At room temperature the ML-estimated modulus of compression of Re2Sn is approximately 170 GPa.
material=Ni3Pt4, property=ML-estimated electrical resistivity, value=7.6 microhm-centimetres
props['CaMg0.8Zn0.2Si2O6 (C2/c)']['ML-estimated fundamental band gap'] = '8.46 electron-volts'
W3Fe2O8 has an ML-estimated band-gap energy of 1.05 eV.